Machine-learning estimates, not calculations

When an interstitial Cu atom adjacent to the V_Si defect in diamond cubic Si is calculated with ML-HSE06 (remark: shallow levels aren't counted), the (0/-1) level measured from the valence band maximum is 0.66 eV. When interstitial Cu directly beside a single Na interstitial in alpha-quartz SiO2 (P3221) is calculated with ML-predicted HSE06 (remark: shallow levels aren't counted), the +3/+2 level, VBM-referenced is 0.91 eV. We ran surrogate HSE06 on a complex of a carbon atom at an interstitial site and interstitial iron in bixbyite In2O3 (remark: shallow levels aren't counted) and found that its transition level above valence band (+2/+1) is 2.11 eV. We ran estimated HSE06 on substitutional Ag on the Hf site as a nearest neighbour of La occupying one Hf site in monoclinic HfO2 (remark: shallow levels aren't counted) and found that its -1/-2 charge-state transition energy above the VBM is 1.28 eV.